Estimates from a network trained on simulations for possibly hypothetical materials.

[ML-RPBE] NiPbCu in Cmcm, (151) surface: RPBE adsorption energy of C = 3.00 eV
[ML-r2SCAN] HfMo3Ga2C2 in P3m1, No. 156: ħω_p = 3.95 eV
[ML-r2SCAN+rVV10] HfC(100)/NiSi(001) (remark: this method failed a lab check): work of separation (WoS) = 2.52 J/m^2
[ML-r2SCAN+rVV10] InOBr in P21/c, No. 14 (remark: without LO-TO splitting): highest Γ-point phonon frequency = 609 cm-1
[ML-r2SCAN+rVV10 with HSE06 band edges] Ca2AuSb in Fm-3m, No. 225, Cr_Sb (remark: further charges may be stable): (+/0) level relative to the valence band maximum = 0.01 eV
[ML-r2SCAN with HSE06 band edges] La3YO6 in R-3, No. 148, In_La, in the growth that favours it most (remark: further charges may be stable): formation energy ΔEf with the Fermi level at the center of the bandgap = 1.02 eV
[ML-r2SCAN] Sn in I41/amd, dilute Sb solute: enthalpy of solution from the pure element = 0.15 eV
[ML-r2SCAN] largely disordered BaTa on top of HfO2 (remark: a learned potential made the glass): unrelaxed work of adhesion = 2.83 J/m^2
[ML-r2SCAN+rVV10] C in P63/mmc, No. 194, dilute N_C: enthalpy of solution from the pure element = 1.02 eV
[ML-HSE06 + SOC] CdMgSe (Cd content 37.5%)–MgS heterointerface, strained to GaAs (110) (remark: this method failed a lab check): conduction band discontinuity ΔEc (positive if higher in MgS) = 0.69 eV
[ML-r2SCAN] glassy CoSc (atomic ratio Co:Sc = 94:6) (remark: a learned potential made the glass): volumetric mass density = 8.36 g/cm3
[ML-r2SCAN, quasi-harmonic to first order] La2Y2Zn2InTi in P-4m2, No. 115: average linear CTE at 300 K (r2SCAN) = 12.8 ×10⁻⁶ K⁻¹
[ML-HSE06] Ac2S3 (1 0 0) surface in Imma, No. 74, from the bulk band edges: IP = 5.75 eV
[ML-r2SCAN] AlBe5 in F-43m, No. 216: modulus of rigidity (G) = 106 GPa
[ML-HSE06] TiCF7 in P2, (001) surface, from the bulk band edges: IP = 11.27 eV
[ML-r2SCAN+U] Ta8Sn3PbO24 in P2/m, No. 10: me* = 1.54 m_e
[ML-r2SCAN] La2Sr4CuTe3 in P-4m2: formation energy = -1.11 eV atom⁻¹
[ML-r2SCAN] ScGe3BPb2O11 in Cc, (110) surface: surface energy = 0.83 J/m^2
[ML-r2SCAN] Mg2InAs2 in P-3m1, No. 164: room-temperature resistivity = 66 micro-ohm cm
[ML-r2SCAN] Sr3(AsO4)2 in R-3m, No. 166: predicted energy gap = 5.08 eV
[ML-r2SCAN+U] K2NaUBr6 in Fm-3m, No. 225: me* = 1.42 m_e
[ML-r2SCAN] Cu8Pb3 in R-3m: room-temperature resistivity = 18.9 micro-ohm cm
[ML-r2SCAN] Al2AuB2 in I4/mmm: room-temperature resistivity = 10.4 micro-ohm cm
[ML-r2SCAN with HSE06's shift] Te17.1Ti9.2Zr3.9Ta2.6O67.1 glass (remark: a learned potential made the glass; this method failed a lab check): predicted band gap energy by the Tauc method = 3.70 eV
[ML-r2SCAN+rVV10] Ba2SiS4 in P21/m: effective mass of a hole (m*h) = 1.17 m_e
[ML-r2SCAN] RuTa on amorphous Al2O3 (remark: a learned potential made the glass; this method failed a lab check): effective work function = 4.04 eV
[ML-r2SCAN] Si18.5Sc13.7Y4.8O59.2N3.8 glass (remark: a learned potential made the glass): per-atom formation energy = -3.18 eV atom⁻¹
[ML-r2SCAN] ScFeCO glass (atomic ratio Sc:Fe:C:O = 28:9:56:7, 2.226 g/cc) (remark: a learned potential made the glass): static k value = 16.9
[ML-HSE06] SmO2 (1 1 0) surface in Pna21, No. 33, from the bulk band edges (remark: 4f levels left out): IP = 5.72 eV
[ML-r2SCAN] Hf6Zr3O in Cmc21, No. 36: ħω_p = 2.63 eV
[ML-r2SCAN with HSE06's shift] amorphous Al75Si25 oxynitride with 55% N (remark: a learned potential made the glass; this method failed a lab check): predicted band gap energy by the Tauc method = 4.56 eV
[ML-r2SCAN with HSE06's shift] Hf30.8Mg3.8O65.4 glass (remark: a learned potential made the glass; this method failed a lab check): predicted band gap energy by the Tauc method = 5.51 eV